Properties predicted by machine learning for real and hypothetical materials (not calculations):

Compound	Symmetry	Functional	Conduction-band effective mass [m_0]
Y3Al5O12	Ia-3d	ML-r2SCAN	1.04